Machine-learning estimates, not calculations

alpha-quartz SiO$_{2}$, Cu$_\text{i}$–F$_\text{i}$ by surrogate HSE06 (remark: shallow levels aren't counted) -> transition level below conduction band (+1/0) 5.25 eV
alpha-quartz GeO$_{2}$, Hf$_\text{Ge}$–C$_\text{i}$ by ML-HSE06 (remark: shallow levels aren't counted) -> transition level below conduction band (+2/+1) 2.41 eV
θ-Al$_{2}$O$_{3}$, Mn$_\text{Al}$–Sb$_\text{Al}$ by estimated HSE06 (remark: shallow levels aren't counted) -> transition level below conduction band (-1/-2) 0.07 eV
ceria (CeO2) in Fm-3m, Ga on Ce's site next to a vacancy of O by ML-estimated HSE06 (remark: shallow levels aren't counted) -> transition level below conduction band (+1/-1) 0.64 eV
zircon-type HfSiO$_{4}$, Ni$_\text{Si}$–S$_\text{O}$ by ML-predicted HSE06 (remark: shallow levels aren't counted) -> transition level below conduction band (-1/-2) 3.87 eV
GaN, Nb$_\text{Ga}$–Be$_\text{i}$ by ML-HSE06 (remark: shallow levels aren't counted) -> transition level below conduction band (+2/+1) 0.27 eV
β-Ga$_{2}$O$_{3}$ in C2/m, Ba$_\text{Ga}$–N$_\text{O}$ by ML-estimated HSE06 (remark: shallow levels aren't counted) -> transition level below conduction band (+2/+1) 2.48 eV
sinoite (Si$_{2}$N$_{2}$O), C$_\text{Si}$–Mn$_\text{i}$ by surrogate HSE06 (remark: shallow levels aren't counted) -> transition level below conduction band (0/-1) 2.15 eV
ZnSe, Li$_\text{Zn}$–Sr$_\text{Zn}$ by estimated HSE06 (remark: shallow levels aren't counted) -> transition level below conduction band (0/-1) 2.31 eV
wurtzite BeO in P63mc, Mg on Be's site next to interstitial H by ML-estimated HSE06 (remark: shallow levels aren't counted) -> transition level below conduction band (-1/-3) 0.16 eV
monoclinic ZrO2 in P21/c, interstitial Cr next to interstitial H by ML-HSE06 (remark: shallow levels aren't counted) -> transition level below conduction band (+1/0) 1.62 eV
GaAs, Si$_\text{As}$–Mn$_\text{i}$ by estimated HSE06 (remark: shallow levels aren't counted) -> transition level below conduction band (0/-1) 0.07 eV
zinc-blende SiGe in F-43m, Ag on Ge's site next to C on Si's site, an ordered alloy by ML-estimated HSE06 (remark: shallow levels aren't counted) -> transition level below conduction band (-1/-2) 0.16 eV
monoclinic HfO2 in P21/c, Cd on Hf's site next to interstitial Li by surrogate HSE06 (remark: shallow levels aren't counted) -> transition level below conduction band (+1/0) 4.86 eV